a-Si–W–Ge–O (15 at.% Si, 8.3 at.% W, 7.3 at.% Ge and 69.4 at.% O); ML-r2SCAN+rVV10 (remark: a learned potential made the glass); energy of formation -2.41 eV per atom
amorphous Hf82Cu18; ML-DFT-r2SCAN (remark: a learned potential made the glass); energy of formation 0.07 eV per atom
a-Ti–Hf–O (17.7 at.% Ti, 15.7 at.% Hf and 66.7 at.% O); ML-r2SCAN+rVV10 (remark: a learned potential made the glass); energy of formation -3.51 eV per atom
a-SiC0.667N0.185 (mass density 1.964 g cm⁻³); ML-r2SCAN+rVV10 (remark: a learned potential made the glass); energy of formation 0.21 eV per atom
a-SiC0.902N0.537 (mass density 2.852 g cm⁻³); ML-r2SCAN+rVV10 (remark: a learned potential made the glass); energy of formation -0.15 eV per atom
a-Si–Ge–Ca–O (23.8 at.% Si, 7.2 at.% Ge, 3.4 at.% Ca and 65.5 at.% O); ML-r2SCAN+rVV10 (remark: a learned potential made the glass); energy of formation -2.73 eV per atom
a-BaTeS (atomic ratio Ba:Te:S = 35:33:32); ML-r2SCAN+rVV10 (remark: a learned potential made the glass); energy of formation -1.20 eV per atom
a-La–Zn–Mg–Ga–O (14.5 at.% La, 10.1 at.% Zn, 9.7 at.% Mg, 9.7 at.% Ga and 56 at.% O); ML-r2SCAN+rVV10 (remark: a learned potential made the glass); energy of formation -2.70 eV per atom
a-Si–Al–Y–O–N (20.7 at.% Si, 9.4 at.% Al, 7.5 at.% Y, 52.9 at.% O and 9.3 at.% N); ML-r2SCAN+rVV10 (remark: a learned potential made the glass); energy of formation -2.90 eV per atom
a-NbGeTeS (atomic ratio Nb:Ge:Te:S = 5:4:50:41); ML-r2SCAN+rVV10 (remark: a learned potential made the glass); energy of formation 0.00 eV per atom
amorphous Hf59Y36S5 oxide; ML-r2SCAN+rVV10 (remark: a learned potential made the glass); energy of formation -3.75 eV per atom
a-ZnSbTe (atomic ratio Zn:Sb:Te = 7:15:78); ML-r2SCAN+rVV10 (remark: a learned potential made the glass); energy of formation 0.02 eV per atom
amorphous Se92Mo8 oxide; ML-r2SCAN+rVV10 (remark: a learned potential made the glass); energy of formation -1.15 eV per atom
a-Hf–Ti–Ta–La–O (24.5 at.% Hf, 4.3 at.% Ti, 2.7 at.% Ta, 1.7 at.% La and 66.8 at.% O); ML-r2SCAN+rVV10 (remark: a learned potential made the glass); energy of formation -3.63 eV per atom
a-Ta–Nb–Ba–Ti–O (10.7 at.% Ta, 9.4 at.% Nb, 7.1 at.% Ba, 5.2 at.% Ti and 67.6 at.% O); ML-r2SCAN+rVV10 (remark: a learned potential made the glass); energy of formation -3.13 eV per atom
a-Nb–Bi–O (25.1 at.% Nb, 4.8 at.% Bi and 70.1 at.% O); ML-r2SCAN+rVV10 (remark: a learned potential made the glass); energy of formation -2.67 eV per atom
amorphous Ge31As13Te42P14; ML-r2SCAN+rVV10 (remark: a learned potential made the glass); energy of formation 0.09 eV per atom
a-GeSiSe (atomic ratio Ge:Si:Se = 31:14:55); ML-r2SCAN+rVV10 (remark: a learned potential made the glass); energy of formation -0.21 eV per atom
a-Pb–Ge–O (22.4 at.% Pb, 18.4 at.% Ge and 59.2 at.% O); ML-r2SCAN+rVV10 (remark: a learned potential made the glass); energy of formation -1.57 eV per atom
a-Zr–Al–O (27 at.% Zr, 7.6 at.% Al and 65.4 at.% O); ML-r2SCAN+rVV10 (remark: a learned potential made the glass); energy of formation -3.57 eV per atom
amorphous Al69Hf31 oxide; ML-r2SCAN+rVV10 (remark: a learned potential made the glass); energy of formation -3.40 eV per atom
a-GeAsTe (atomic ratio Ge:As:Te = 28:25:47); ML-r2SCAN+rVV10 (remark: a learned potential made the glass); energy of formation 0.08 eV per atom
a-Bi–Si–Nb–O (33.7 at.% Bi, 3.5 at.% Si, 1.5 at.% Nb and 61.3 at.% O); ML-r2SCAN+rVV10 (remark: a learned potential made the glass); energy of formation -1.57 eV per atom
a-CoGaTe (atomic ratio Co:Ga:Te = 44:34:22); ML-r2SCAN+rVV10 (remark: a learned potential made the glass); energy of formation -0.02 eV per atom
a-GeAsSe (atomic ratio Ge:As:Se = 12:29:59); ML-r2SCAN+rVV10 (remark: a learned potential made the glass); energy of formation -0.09 eV per atom
amorphous Pt79Hf11Mg10 oxide; ML-r2SCAN+rVV10 (remark: a learned potential made the glass); energy of formation -1.53 eV per atom
a-Si–Zr–Al–O (20.2 at.% Si, 8.6 at.% Zr, 5.5 at.% Al and 65.8 at.% O); ML-r2SCAN+rVV10 (remark: a learned potential made the glass); energy of formation -3.14 eV per atom
TiNiP amorphous alloy (atomic ratio Ti:Ni:P = 36:32:32); ML-DFT-r2SCAN (remark: a learned potential made the glass); energy of formation -0.81 eV per atom
a-AgGeTe (atomic ratio Ag:Ge:Te = 5:19:76); ML-r2SCAN+rVV10 (remark: a learned potential made the glass); energy of formation 0.08 eV per atom
amorphous Hf65Si35 oxynitride with 46% N; ML-r2SCAN+rVV10 (remark: a learned potential made the glass); energy of formation -2.50 eV per atom
amorphous Si53K25Al18B4 oxide; ML-r2SCAN+rVV10 (remark: a learned potential made the glass); energy of formation -2.91 eV per atom
a-Si–Ba–O (27.3 at.% Si, 9.1 at.% Ba and 63.6 at.% O); ML-r2SCAN+rVV10 (remark: a learned potential made the glass); energy of formation -3.09 eV per atom